Within an ML model of a learned potential, amorphous Mg95Al5 oxide is found to have a mass density of 2.9 g/cm³.
Within an ML model of a learned potential, amorphous Ge20Ga11As8S26Te35 is found to have a mass density of 4.5 g/cm³.
a-Al0.38Si0.31La0.31Ox was studied in an ML model of a learned potential, where its mass density equals 3.9 g/cm³.
Within an ML model of a learned potential, a-S0.46Ge0.39As0.15 is found to have a mass density of 3.6 g/cm³.
amorphous Si71Ta24Al5 oxynitride with 19% N was studied in an ML model of a learned potential, where its mass density equals 3.7 g/cm³.
Within an ML model of a learned potential, amorphous As28Ga14S48Se10 is found to have a mass density of 3.4 g/cm³.
Within an ML model of a learned potential, amorphous aluminum silicon lanthanum oxynitride (Al0.48Si0.32La0.2O0.936N0.482) is found to have a mass density of 3.8 g/cm³.
Within an ML model of a learned potential, amorphous silicon lanthanum oxynitride (Si0.98La0.02O1.548N0.295) is found to have a mass density of 2.5 g/cm³.
amorphous La45Si30Ta25 oxynitride with 39% N was studied in an ML model of a learned potential, where its mass density equals 6.0 g/cm³.
amorphous S oxynitride with 23% N was studied in an ML model of a learned potential, where its mass density equals 3.0 g/cm³.
Within an ML model of a learned potential, amorphous Si7As8Te63Se22 is found to have a mass density of 5.1 g/cm³.
a-Al0.5Sc0.33Mg0.17Ox was studied in an ML model of a learned potential, where its mass density equals 3.3 g/cm³.
Within an ML model of a learned potential, a-As0.57S0.36Sb0.07 is found to have a mass density of 3.8 g/cm³.
amorphous Ge11Si9Te45Se35 was studied in an ML model of a learned potential, where its mass density equals 4.6 g/cm³.
Within an ML model of a learned potential, a-Se0.51Ge0.33As0.16 is found to have a mass density of 4.4 g/cm³.
Within an ML model of a learned potential, a-Se0.38As0.28Te0.26Ga0.08 is found to have a mass density of 4.8 g/cm³.